Neural-network predictions for possibly hypothetical materials:

Mg3SN4 [P-62c]; ML-r2SCAN meta-GGA; electronic permittivity 4.14
cubic TiAl$_{2}$ [No. 225], (331) slab; an ML model of the study of adsorption in HSE06+D4 (starting from r2SCAN's structures); adsorption energy of CO by HSE06+D4 -2.10 eV
Sr2TaO4 [Cmce], (001) surface; ML-r2SCAN meta-GGA; work function 2.77 eV
amorphous GeAsS (atomic ratio Ge:As:S = 29:13:58); ML-r2SCAN+D3 (remark: a learned potential made the glass); formation energy -0.20 eV/atom
amorphous Ti39Ni49Ta12; ML-r2SCAN meta-GGA (remark: a learned potential made the glass; the modulus is about 15% above a fully relaxed glass's); Young's modulus 116 GPa
amorphous Zr–Bi–O (23.9 at.% Zr, 11.3 at.% Bi and 64.8 at.% O); ML-r2SCAN meta-GGA (remark: a learned potential made the glass); static dielectric constant 25.5
Co5Rh6Zn [Cmmm]; ML-r2SCAN meta-GGA; plasma frequency 4.93 eV
monoclinic MgAl$_{2}$Se$_{4}$ [No. 12]; ML-HSE06 hybrid DFT; predicted band gap 2.39 eV